ML estimates for known or invented materials (not first-principles results).

Crystal & Space group & System & Method & Isotopically pure κ_ph [W/m·K] \\
\hline
NaLa2OsO6 & P21/c & calculated at 300 K & ML-r2SCAN & 3.15 \\